ML-r²SCAN+rVV10 gives C$_{6}$H$_{10}$BrN$_{3}$ [#157] a m$_{h}$* of 6.5 mₑ.

ML-DFT (r2SCAN) predicts that Ra$_{3}$Mo$_{2}$O$_{9}$ [#167] has a m$_{h}$* of 4.3 mₑ.

ML-DFT (r2SCAN) gives Ra$_{6}$SrZr(BO$_{3}$)$_{6}$ [#148] a m$_{h}$* of 9.9 mₑ.

ML-DFT (r2SCAN) predicts that KInCl$_{2}$F$_{2}$ [#123] has a m$_{h}$* of 2.01 mₑ.

ML-r²SCAN+rVV10 gives Cs$_{3}$Na$_{2}$AuBi$_{2}$ [#4] a m$_{h}$* of 1.78 mₑ.

ML-DFT (r2SCAN) gives LaGa3(BO3)4 [R32] a m$_{h}$* of 5.0 mₑ.

ML-DFT (r2SCAN) gives Cs7RbTa8P16 [C2/m] a m$_{h}$* of 1.63 mₑ.

ML-DFT (r2SCAN) predicts that CsSO$_{2}$F (cesium fluorosulfite) [#62] has a m$_{h}$* of 9.3 mₑ.

ML-DFT (r2SCAN) gives LiBaAlP2 [C2/m] a m$_{h}$* of 0.84 mₑ.

ML-DFT (r2SCAN) gives Ba$_{2}$(SeO$_{4}$)(TeO$_{3}$) [#4] a m$_{h}$* of 9.6 mₑ.

ML-DFT (r2SCAN) gives Li$_{4}$CrNbW$_{2}$O$_{12}$ [#1] a m$_{h}$* of 5.6 mₑ.

ML-DFT (r2SCAN) gives CaSn$_{3}$F$_{12}$ [#1] a m$_{h}$* of 3.9 mₑ.

ML-DFT (r2SCAN) gives Ca$_{7}$PtN$_{6}$ [#60] a m$_{h}$* of 4.8 mₑ.

ML-r²SCAN+rVV10 predicts that K$_{2}$Al$_{2}$TlFeNi$_{2}$Cl$_{16}$ [#2] has a m$_{h}$* of 8.2 mₑ.

ML-DFT (r2SCAN) gives Sr$_{7}$TiN$_{6}$ [#72] a m$_{h}$* of 2.11 mₑ.

ML-r²SCAN+rVV10 gives C$_{7}$H$_{5}$O$_{2}$Br [#4] a m$_{h}$* of 5.7 mₑ.

ML-r²SCAN+U gives monoclinic FeGa₂MoO₇ [#8] a m$_{h}$* of 15.8 mₑ.

ML-r²SCAN+rVV10 gives Cs2TiTe3 [C2/m] a m$_{h}$* of 1.42 mₑ.

ML-r²SCAN+rVV10 predicts that HfMgHgSe$_{4}$ [#198] has a m$_{h}$* of 1.01 mₑ.

ML-r²SCAN+rVV10 gives Ba$_{3}$As$_{2}$Sb [#189] a m$_{h}$* of 0.85 mₑ.

ML-DFT (r2SCAN) predicts that Li2ZnSiO4 [C2] has a m$_{h}$* of 3.8 mₑ.

an ML model of a calculation of effective masses (r²SCAN on HSE06's structure, without spin-orbit coupling) gives Ba$_{2}$MoO$_{5}$ [#62] an avg. m$_{h}$* of 5.4 mₑ.

ML-r²SCAN+rVV10, averaged at 300 K predicts that Cs$_{2}$Tl$_{4}$Si$_{3}$F$_{18}$ [#225] has an avg. m$_{h}$* of 4.0 mₑ.

ML-DFT (r2SCAN) predicts that Cu(HSO$_{4}$)$_{2}$ (copper(II) hydrogen sulfate) [#14] has a m$_{h}$* of 8.7 mₑ.